These calculated values have been blurred a little, so none is exact.

Using approximate r2SCAN+rVV10 with HSE06 band edges, we find that the E$_{c}$(top layer) - E$_{c}$(bottom layer) for a BN/Bi$_{2}$Te$_{3}$ heterobilayer is about 4.2 eV.
Q: What is the approximate r2SCAN+rVV10 with HSE06 band edges E$_{c}$(top layer) - E$_{c}$(bottom layer) for LaOBr on GeI2? A: 0.9 eV.
In this work, the E$_{c}$(top layer) - E$_{c}$(bottom layer) for a PbO/Ca(OH)$_{2}$ heterobilayer at the approximate r2SCAN+rVV10 with HSE06 band edges level is -0.7 eV.
We consider a Mo$_{0.75}$W$_{0.25}$S$_{2}$/ZrSSe heterobilayer, for which the approximate r2SCAN+rVV10 with HSE06 band edges E$_{c}$(top layer) - E$_{c}$(bottom layer) is about 0.8 eV.
For a LaOCl/BiClTe heterobilayer, the E$_{c}$(top layer) - E$_{c}$(bottom layer) at the approximate r2SCAN+rVV10 with HSE06 band edges level of theory is about 2.52 eV.
With the approximate r2SCAN+rVV10 with HSE06 band edges functional, the E$_{c}$(top layer) - E$_{c}$(bottom layer) for a PtS$_{2}$/PtTeS heterobilayer works out to about 1.6 eV.
The short answer is that the approximate r2SCAN+rVV10 with HSE06 band edges E$_{c}$(top layer) - E$_{c}$(bottom layer) for SnS on ZrSeS is 1.1 eV.
The approximate r2SCAN+rVV10 with HSE06 band edges number for the E$_{c}$(top layer) - E$_{c}$(bottom layer) of GeS on SnSb2Te4 is 1.87 eV.
For BiOCl on WSe2, the approximate r2SCAN+rVV10 with HSE06 band edges E$_{c}$(top layer) - E$_{c}$(bottom layer) is -1.2 eV.
This section concerns SnSe2 on HfNBr, whose E$_{c}$(top layer) - E$_{c}$(bottom layer) in approximate r2SCAN+rVV10 with HSE06 band edges is about -0.84 eV.
The E$_{c}$(top layer) - E$_{c}$(bottom layer) that approximate r2SCAN+rVV10 with HSE06 band edges assigns to MoTeSe on GaS is about -0.47 eV.
Q: What is the approximate r2SCAN+rVV10 with HSE06 band edges E$_{c}$(top layer) - E$_{c}$(bottom layer) for a PbO/CH heterobilayer? A: -0.43 eV.
Within the approximate r2SCAN+rVV10 with HSE06 band edges approximation, the E$_{c}$(top layer) - E$_{c}$(bottom layer) for a PbFI/In2Se3-oct heterobilayer takes the value 0.80 eV.
This section concerns a CdCl$_{2}$/In2Se3-oct heterobilayer, whose E$_{c}$(top layer) - E$_{c}$(bottom layer) in approximate r2SCAN+rVV10 with HSE06 band edges is about 1.76 eV.
Within the approximate r2SCAN+rVV10 with HSE06 band edges approximation, the E$_{c}$(top layer) - E$_{c}$(bottom layer) for a LaOBr/InSe heterobilayer takes the value about 2.0 eV.
We consider a BiOCl/InOBr heterobilayer, for which the approximate r2SCAN+rVV10 with HSE06 band edges E$_{c}$(top layer) - E$_{c}$(bottom layer) is -0.6 eV.
